Estimated by a model fitted to DFT

GaAs [F-43m], P(As) diffusing via V(As) [-2], zinc-blende; ML-estimated HSE06; rate-limiting migration barrier: 2.54 eV
orthorhombic Si2N2O, 1NN complex of the Cd_Si substitutional defect with the Cd_Si substitutional defect; ML-predicted HSE06 (remark: shallow levels aren't counted); CBM-referenced depth of ε(+1/0): 6.37 eV
α-Al2O3, Be_Al-Be_i pair; ML-estimated HSE06; binding energy when E_F lies at the valence band's top: -0.32 eV
4H-SiC [P63mc], complex of an Al atom occupying a C site and Ba substituting for C; estimated HSE06 (remark: shallow levels aren't counted); transition level above valence band (-2/-3): 3.05 eV
monoclinic HfO2, Re on Hf's site next to Zr on Hf's site; estimated HSE06; energy lowering upon pairing, Re_Hf(+2) + Zr_Hf(0) → Re_Hf–Zr_Hf(+2): 0 eV
diamond-cubic Ge [Fd-3m], interstitial H paired with the Zn-on-Ge substitution at nearest-neighbour distance; ML-predicted HSE06; binding energy with pair and constituents neutral: 1.77 eV
wurtzite AlN [P63mc], vacancy on the nitrogen site beside arsenic in place of one nitrogen atom; surrogate HSE06 (remark: shallow levels aren't counted); +3/+2 thermodynamic level (from VBM): 0.92 eV
rhombohedral LaAlO3, one Ge atom in place of a host La atom in the first coordination shell of substitutional Ca on the La site; ML-HSE06 (remark: shallow levels aren't counted); thermodynamic +1/0 level above the valence band: 0.32 eV
In2O3 [Ia-3], vacancy-mediated Nb diffusion, bixbyite, on In's site, paired with a vacancy of In, charge -3; estimated HSE06; migration barrier: 2.84 eV
InGaZnO4 [P2/m], As_Ga-Ba_In complex, an ordered alloy; ML-predicted HSE06; neutral-state association energy: 2.47 eV
romarchite (SnO), Mg on Sn's site next to Nb on Sn's site; surrogate HSE06; association energy for Mg_Sn(0) + Nb_Sn(+1) → Mg_Sn–Nb_Sn(+1): 0.09 eV
zircon-type ZrSiO4, Cd on Zr's site next to Cu on Zr's site; ML-HSE06 (remark: shallow levels aren't counted); (-1/-2) level measured from the valence band maximum: 1.19 eV